Estimates, from a fitted model

Columns: ML-estimated formation energy [eV per atom]; ML-estimated melting point [K]; ML-estimated Debye temperature [K]; ML-estimated Young's modulus E [gigapascals]; ML-estimated coefficient of linear thermal expansion [10⁻⁶/K]
O5TeW = -1.74, 1085, 290, 77, 11.0
ordered K1.5Li0.5MoO4 = -2.23, 1067, 280, 35, 33.1
AgF4Gd = -3.27, 1138, 270, 68, 17.1
CoH2MoO5 = -1.52, 938, 350, 62, 14.5
AuH = 0.23, 616, 160, 46, 24.3
YF2 = -3.74, 1478, 390, 100, 13.7
ordered K1.5Na0.5O = -1.32, 984, 320, 41, 29.8
Ba2Cl6Pd = -2.15, 965, 180, 29, 25.9
HfSn0.0392C0.9408 = -1.07, 3856, 550, 420, 7.3
Cr8O8W = -1.79, 2024, 510, 200, 8.8
Br2C = 0.12, 336, 130, 13, 36.1
SSe3SnSr3 = -1.82, 1588, 240, 68, 16.2
Ag3K4P3Zn = -0.39, 960, 220, 37, 31.3
Sr6Ga7P11 = -0.88, 1500, 330, 90, 10.9
Co3SiTi2 = -0.59, 1900, 520, 280, 9.2
BN13Si9 = -1.22, 2137, 950, 320, 2.8